Estimates, from a fitted model

# ML-estimated smallest direct gap [electron volts]; ML-estimated enthalpy of formation from the elements [eV/atom]
BeISOBr: 3.4, -1.1
LiTi2Br9: 2.3, -1.4
RhIn6Te10: 1.0, -0.38
CaNd4Ti4O15: 4.2, -3.6
Ni0.97Cr0.03WO4: 2.9, -2.0
Sn0.93In0.07S: 1.3, -0.50
K2O8Sn2Sr3: 4.5, -2.5
P3H5C2SBr4N4: 3.7, -0.23
Ba3Cl2O2: 4.9, -3.0
AlB3S2NCl5: 5.1, -1.1
Rb2Al2SeS3: 4.3, -1.5
ZnZrN2: 3.4, -1.2
Cs1.92Ag0.08BaP2O7: 4.6, -2.8
AgH2C2S2N2I: 3.5, 0.06
Mg3NP [Pm-3m]: 2.2, -0.9
Eu3Ag2Si2Se8: 2.1, -1.2